formula & symmetry & theory & imaginary dielectric function ε$_2$ (interband only) at 0.75 eV \\
\hline
Mn$_3$Al$_9$Co$_9$Rh$_4$ & R3, no. 146 & ML-r2SCAN & 35.1 \\